Crystal  Symmetry  System  Theory  Remark  Result
InAl2TiO6  Pnnm, No. 58  -  ML-r2SCAN+U  -  G-modulus 69 GPa
PrHO (01-12)  R-3m, No. 166  -  ML-DFT-r2SCAN  4f levels left out  valence band maximum below the vacuum level 5.01 eV
Hf4PO6(AsO4)3  Cm, No. 8  neutral vacancy on the O sublattice, O-rich conditions  ML-DFT-r2SCAN  -  defect formation enthalpy ΔH_f 2.30 eV
Hf3ZrGe2Te2N6  Pnma, No. 62  Ge hopping between interstitial positions, ion charge: 3, path: the easiest  ML-HSE06 on a learned potential's paths  -  migration barrier E_m 0.73 eV
TaNbSe4  P1, No. 1  -  ML-DFT-r2SCAN  -  bulk modulus B 35.4 GPa
ErScW2Br2O8  P-1  -  ML-DFT-r2SCAN  -  static relative permittivity 10.0
Ca2MgZn2Se5 (0 0 1)  I-4m2, No. 119  -  ML-r2SCAN+rVV10  -  valence band maximum below the vacuum level 5.98 eV
GaTiO3F  P4/m  -  ML-DD-r2SCANH with spin-orbit coupling  -  estimated energy band gap 5.60 eV
Li7TaO6  P1  temperature: 300  ML-DFT-r2SCAN  -  isotopically pure average lattice thermal conductivity at 300 K (r2SCAN, BTE) 3.15 W/(m K)
SrHgAs2O7  P-1, No. 2  -  ML-DFT-r2SCAN  -  high-frequency dielectric constant ε_∞ 3.53
WSi2N4 monolayer/Nb2CS2 interface  -  -  ML-r2SCAN+rVV10  -  unrelaxed separation energy per unit area 0.34 J/m^2
Pd3CuIn2  P6/mmm, No. 191  -  ML-DFT-r2SCAN  -  G-modulus 48.8 GPa
V2Cd3O8  P63mc, No. 186  -  ML-r2SCAN+U and HSE06  -  static relative permittivity 11.8
H dissolved in Mo at 550 K  -  -  ML-DFT-r2SCAN  -  grain boundary segregation free energy -0.87 eV
amorphous Zr0.43Hf0.28Y0.19Si0.1O1.905  -  -  ML-r2SCAN+rVV10  a learned potential made the glass  formation energy -3.66 eV per atom
Nb2V2Fe3SbRh8  P4/mmm, No. 123  -  ML-DFT-r2SCAN  -  E_f -0.39 eV per atom
BeB2Se4  I-4, No. 82  temperature: 300  ML-DFT-r2SCAN  -  isotopically pure average lattice thermal conductivity at 300 K (r2SCAN, BTE) 39 W/(m K)
S dissolved in Ru at 500 K  -  -  ML-DFT-r2SCAN  -  grain boundary segregation free energy -1.69 eV
TiPd3O8  R-3m, No. 166  Ho substitutional on Pd  ML-DD-RSH-CAM  further charges may be stable; 4f levels left out  (1+/0) defect level above the top of the valence band 0.89 eV
amorphous Si70B18N12 oxynitride with 59% N  -  -  ML-r2SCAN+rVV10  a learned potential made the glass  dens. 2.86 g cm⁻³
amorphous Ga6Ge3Se71S20  -  -  an ML model of a learned potential  -  dens. 3.73 g cm⁻³
bilayer Ni2PSe2  -  -  ML-r2SCAN+rVV10  this method failed a lab check  ideal work of separation 0.366 J/m^2
VCr4As3S  C2/m, No. 12  -  ML-DFT-r2SCAN  -  E_f -0.52 eV per atom
Nb2O5  C2/c, No. 15  vacancy on the Nb sublattice  ML-DFT-HSE06  further charges may be stable  (0/1-) defect level above the top of the valence band 1.79 eV
monolayer BiOI on TiC(100)  -  -  ML-r2SCAN+rVV10  -  unrelaxed separation energy per unit area 0.33 J/m^2
La2SnSi (3 1 1)  Amm2, No. 38  -  ML-r2SCAN+rVV10  -  γ_surf 0.96 J/m^2
Cu4HfO4  P2/c  -  ML-DFT-HSE06  -  static relative permittivity 11.0
ScSnNbO6  P42nm  Sc and Nb on each other's sites, charge: 0  ML-DFT-r2SCAN  -  energy required to interchange two atoms on nearby lattice sites 0.08 eV
GaSnTaO6  Pnc2, No. 30  -  ML-DFT-r2SCAN  without LO-TO splitting  highest phonon wavenumber at q = 0 (without LO–TO splitting) 824 1/cm
AlSb (110)/Mg2Si (110) heterojunction  -  -  ML-r2SCAN+rVV10 with HSE06 band edges  -  VBM of AlSb relative to Mg2Si -0.25 eV
LaLuO3–LuInO3 heterointerface, (001) orientation, at the in-plane lattice constant of Ba0.5Sr0.5ZrO3  -  -  an ML model of a dielectric-dependent hybrid + SOC  this method failed a lab check  VBM of LaLuO3 relative to LuInO3 -0.01 eV
MnCoO2 (0 2 3)  Cmcm, No. 63  -  ML-DFT-r2SCAN  -  γ_surf 0.92 J/m^2